Compound, Symmetry, Theory, Enthalpy of formation [eV per atom]
Ca2InTaO6, R3, ML-r2SCANh, -3.0
Cu2ZnS3, Cc, ML-DFT-HSE06, -0.5
Ga3Te2S, Cm, ML-HSEsol, -0.5
YNi3Cu2, P6/mmm, ML-DFT-r2SCAN, -0.2
ZnAl3, I4/mmm, ML-DFT-r2SCAN, 0.0
Ca4Co11Si11, Fmmm, ML-DFT-r2SCAN, -0.5
MgNb3Zn4Ni20Ag12, R-3m, ML-DFT-r2SCAN, 0.0
Ca2InCo2Ni4Ge6, C2/m, ML-DFT-r2SCAN, -0.4